Estimates from a network trained on simulations for known or invented materials (not first-principles results).

ML-r²SCAN+D3 gives a-Te49Si23Se21As7 (remark: a learned potential made the glass) an energy of formation (E_form) of -0.07 eV/atom.

ML-r²SCAN+rVV10 gives a-Zr46Se21Si17Te16 (remark: a learned potential made the glass) a Young's modulus E of 71 GPa.